Estimated by a model fitted to DFT

When orthorhombic RbO(001) covered by cubic Na(100) is calculated with ML-estimated r2SCAN+rVV10 (remark: this method failed a lab check: work of separation), the work of separation is 0.1 J/m².

When tetragonal FePt(101) covered by cubic MgPd(110) is calculated with ML-estimated r2SCAN+rVV10, the work of separation is 3.14 J/m².